# Estimates from a network trained on simulations for possibly hypothetical materials (not simulated directly)

ML-r2SCAN+rVV10 with HSE06 band edges predicts that cubic KBr (110) with a hexagonal TiB2 (10-12) overlayer (remark: this method failed a lab check) has a ΦBn of 1.27 eV.